Q: What does ML-DFT (r2SCAN) give for a largely disordered Ca₃Ba/a-HfO₂ stack, with 7 interfacial O atoms per nm² (remark: a learned potential made the glass)?
A: The unrelaxed work of separation is 3.1 J/m².

Q: What does ML-DFT (r2SCAN) give for a ZnPb/a-Al₂O₃ stack (remark: a learned potential made the glass)?
A: The unrelaxed work of separation is 0.3 J/m².

Q: What does ML-DFT (r2SCAN) give for a Lu₃Mg/a-SiO₂ stack (remark: a learned potential made the glass)?
A: The unrelaxed work of separation is 3.1 J/m².

Task: estimate the ML-DFT (r2SCAN) result for an Ir₃Ti/a-HfSiO₄ stack, with 2 interfacial O atoms per nm² (remark: a learned potential made the glass).
Answer: unrelaxed work of separation 1.7 J/m²

Task: estimate the ML-DFT (r2SCAN) result for an InCd/a-SiO₂ stack (remark: a learned potential made the glass).
Answer: unrelaxed work of separation 0.1 J/m²

Q: What does ML-DFT (r2SCAN) give for CaAg on amorphous Al2O3 (remark: a learned potential made the glass)?
A: The unrelaxed work of separation is 2.2 J/m².

Task: estimate the ML-DFT (r2SCAN) result for a crystalline ScN/a-Al₂O₃ stack (remark: a learned potential made the glass).
Answer: unrelaxed work of separation 1.7 J/m²

Q: What does ML-DFT (r2SCAN) give for an IrAg/a-Al₂O₃ stack (remark: a learned potential made the glass)?
A: The unrelaxed work of separation is 0.7 J/m².

Q: What does ML-DFT (r2SCAN) give for a LaTa/a-SiO₂ stack (remark: a learned potential made the glass)?
A: The unrelaxed work of separation is 2.3 J/m².

Task: estimate the ML-DFT (r2SCAN) result for a crystalline MoZrN₂/a-Al₂O₃ stack (remark: a learned potential made the glass).
Answer: unrelaxed work of separation 1.9 J/m²

Q: What does ML-DFT (r2SCAN) give for an Au₃Al/a-Al₂O₃ stack, with 2 interfacial O atoms per nm² (remark: a learned potential made the glass)?
A: The unrelaxed work of separation is 2.5 J/m².

Q: What does ML-DFT (r2SCAN) give for a BiNb/a-Al₂O₃ stack (remark: a learned potential made the glass)?
A: The unrelaxed work of separation is 0.2 J/m².

Q: What does ML-DFT (r2SCAN) give for crystalline Ru3W on amorphous ZrO2 (remark: a learned potential made the glass)?
A: The unrelaxed work of separation is 2.3 J/m².

Task: estimate the ML-DFT (r2SCAN) result for a crystalline Ru/a-HfSiO₄ stack, with 2 interfacial O atoms per nm² (remark: a learned potential made the glass).
Answer: unrelaxed work of separation 0.9 J/m²

Q: What does ML-DFT (r2SCAN) give for Co3Ag on amorphous HfO2 (remark: a learned potential made the glass)?
A: The unrelaxed work of separation is 0.8 J/m².

Task: estimate the ML-DFT (r2SCAN) result for a Zr₃Mo/a-ZrO₂ stack, with 7 interfacial O atoms per nm² (remark: a learned potential made the glass).
Answer: unrelaxed work of separation 3.3 J/m²